Approximate values from a learned model for possibly hypothetical materials.

With ML-r2SCAN, we obtain for Zn in Ni at 400 K a grain boundary segregation free energy of -0.2 eV.
Calculations on a dilute Al solute in Nb in Im-3m with ML-r2SCAN yield a solution energy relative to the elemental solute of -0.7 eV.